ML-DFT-r2SCAN predicts that Co54Zr28Fe13B5 amorphous alloy (remark: a learned potential made the glass; the modulus is about 15% above a fully relaxed glass's) has an E of 121 GPa.
ML-r2SCAN+rVV10 predicts that a-SiO2-SnO2-Sc2O3-GeO2 (molar ratio 47.3:24.2:9.9:18.7) (remark: a learned potential made the glass) has an E of 78 GPa.